Machine-learning estimates, not calculations

Calculations on a film of KLaTe2 (10-11) [R-3m] on InPS4 (100) [I-4] with estimated r²SCAN+rVV10 yield an interface separation energy of 0.2 J m-2. Calculations on a film of WC (11-20) [P-6m2] on Cu2CdSnS4 (103) [I-42m] with estimated r²SCAN+rVV10 (remark: this method failed a lab check: work of separation) yield an interface separation energy of 2.5 J m-2. With estimated r²SCAN+rVV10, we obtain for a film of HfW2 (111) [Fd-3m] on Al2O3 (0001) [R-3c] (remark: this method failed a lab check: work of separation) an interface separation energy of 2.6 J m-2. Calculations on a Cu (111) coating on β-gallia-structured Al2O3 (100) with estimated r²SCAN+rVV10 (remark: this method failed a lab check: a work of adhesion's change between two substrates) yield a work of interfacial separation per unit area of 0.5 J m-2. With estimated r²SCAN+rVV10, we obtain for a film of TaP (101) [I41md] on Sr2NI (10-14) [R-3m] (remark: this method failed a lab check: work of separation) an interface separation energy of 1 J m-2. With estimated r²SCAN+rVV10, we obtain for Cd(0001) on AlN(11−20) (wurtzite structure) (remark: this method failed its lab check) a work of interfacial separation per unit area of 0.8 J m-2. Calculations on a film of TiAl (110) [P4/mmm] on C (111) [Fd-3m] with estimated r²SCAN+rVV10 (remark: this method failed a lab check: work of separation) yield an interface separation energy of 5.5 J m-2. With estimated r²SCAN+rVV10, we obtain for a film of Pd4Se (100) [P-421c] on SrNbO3 (100) [Pnma] an interface separation energy of 2.9 J m-2. With estimated r²SCAN+rVV10, we obtain for Pt(001) on HfGeO4(001) (scheelite structure) (remark: this method failed a lab check: a work of adhesion's change between two substrates) a work of interfacial separation per unit area of 0.9 J m-2. Calculations on a film of TaAs (001) [I41md] on Sr2TiO4 (001) [I4/mmm] with estimated r²SCAN+rVV10 (remark: this method failed a lab check: work of separation) yield an interface separation energy of 1.4 J m-2. Calculations on a film of TiO2 (110) [P42/mnm] on Ba3P4 (110) [Fdd2] with estimated r²SCAN+rVV10 yield an interface separation energy of 0.9 J m-2. With estimated r²SCAN+rVV10, we obtain for a film of W5Si3 (110) [I4/mcm] on GeO2 (10-11) [P3121] (remark: this method failed a lab check: work of separation) an interface separation energy of 2.5 J m-2. With estimated r²SCAN+rVV10, we obtain for a W (110) coating on RuB2 (210) (remark: this method has passed no lab check, and failed one on pairs that react) a work of interfacial separation per unit area of 4.8 J m-2. With estimated r²SCAN+rVV10, we obtain for a film of Pb (100) [Fm-3m] on LaPd3 (110) [Pm-3m] an interface separation energy of 2.4 J m-2. Calculations on a film of Sr3SnO (100) [Pm-3m] on Ti3Al (10-10) [P63/mmc] with estimated r²SCAN+rVV10 yield an interface separation energy of 1.9 J m-2. With estimated r²SCAN+rVV10, we obtain for a film of KHoS2 (0001) [R-3m] on Rb2Se3 (110) [Cmc21] an interface separation energy of 0.5 J m-2. With estimated r²SCAN+rVV10, we obtain for a film of BaAg2 (011) [Imma] on Mo (100) [Im-3m] an interface separation energy of 2.1 J m-2. With estimated r²SCAN+rVV10, we obtain for a film of KSmS2 (0001) [R-3m] on CrN (100) [Fm-3m] an interface separation energy of 0.3 J m-2. With estimated r²SCAN+rVV10, we obtain for a film of BiI3 (0001) [R-3] on ZnS (100) [F-43m] an interface separation energy of 0.3 J m-2. With estimated r²SCAN+rVV10, we obtain for a film of YCuO2 (11-22) [P63/mmc] on Li2S (110) [Fm-3m] an interface separation energy of 1.1 J m-2. Calculations on a film of RuO2 (101) [P42/mnm] on Be (0001) [P63/mmc] with estimated r²SCAN+rVV10 yield an interface separation energy of 4.2 J m-2. Calculations on an Os (0001) coating on Cu2O (111) with estimated r²SCAN+rVV10 (remark: this method failed a lab check: a work of adhesion's change between two substrates) yield a work of interfacial separation per unit area of 2.7 J m-2. Calculations on I4/mmm TiAl3(001) on Pnma CoB(210) with estimated r²SCAN+rVV10 yield an interface separation energy of 4.5 J m-2. With estimated r²SCAN+rVV10, we obtain for a film of NdSb (100) [Fm-3m] on GaSe (0001) [P-6m2] (remark: this method failed a lab check: work of separation) an interface separation energy of 0.3 J m-2.